Output of a DFT surrogate for possibly hypothetical materials (not simulated directly):

Within ML-HSE06 with spin–orbit coupling, AlAs/Si0.25Ge0.75 on GaAs(110) (remark: this method failed a lab check) is found to have a CBM of Si₀.₂₅Ge₀.₇₅ relative to AlAs of 0.0 eV.

Within ML-r2SCAN on a learned potential's paths, Cᵢ diffusion in cubic Fe₃SnC (#221) (path: the easiest) is found to have a diffusion barrier of 1.1 eV.

tetragonal MgInCrO₄(001) (#91) was studied in ML-r2SCAN, where its IP equals 4.8 eV.

Within ML-r2SCAN+U+rVV10 and HSE06, triclinic GaSiVF₆ (#1) is found to have a static εr of 9.

the β-Al₁.₂₅Ga₀.₇₅O₃–β-Ga₂O₃ heterointerface on a (2̄01) β-Ga₂O₃ substrate was studied in an ML model of a dielectric-dependent hybrid with spin–orbit coupling (remark: this method failed a lab check), where its CBM of β-Ga₂O₃ relative to β-Al₁.₂₅Ga₀.₇₅O₃ equals -1.0 eV.

Within ML-r2SCAN+rVV10, ZnAl2TeSe3 (P1) (at 300 K) is found to have a lattice thermal conductivity without isotope scattering of 9 W/(m·K).

Within ML-r2SCAN+rVV10, amorphous 58.5SiO₂·35.1BaO·6.4P₂O₅ (remark: a learned potential made the glass) is found to have an energy of formation from the elements of -3.1 eV/atom.

Sr2RhAl3Ge4 (Pmma) was studied in ML-r2SCAN, where its plasma frequency ωp equals 3.6 eV.

rhombohedral YBiCa₂O₆ (#146) was studied in ML-r2SCAN, where its bulk modulus equals 121 GPa.

Within ML-r2SCAN, a dilute H solute in fcc Al is found to have a solution energy relative to the elemental solute of 0.5 eV.

Within ML-r2SCAN+rVV10, amorphous Zr₀.₉Si₀.₁O₁.₄₀₅N₀.₃₉₆ (remark: a learned potential made the glass) is found to have an E of 141 GPa.

the Ni(100)/ZrS₃ monolayer junction was studied in ML-r2SCAN+rVV10 with HSE06 band edges (remark: this method failed a lab check), where its n-SBH equals 0.2 eV.

Within ML-r2SCAN, monoclinic Ca₂ZrGe₄O₁₂ (#11) (at T = 300 K) is found to have a lattice thermal conductivity without isotope scattering of 1.9 W/(m·K).

Within ML-r2SCAN, hexagonal YAl₂N₂(0001) (#194) is found to have a vacuum work function of 3.8 eV.

A Ga_Be center in orthorhombic BeCl₂ (#72) was studied in ML-r2SCAN+rVV10 with HSE06 band edges (remark: further charges may be stable), where its donor level (+/0) above Ev equals 3.7 eV.

Sr2CeGeO6 (P21/c) (temperature: 300) was studied in ML-r2SCAN, where its isotopically pure average lattice thermal conductivity at 300 K (r2SCAN, BTE) equals 3.0 W/(m·K).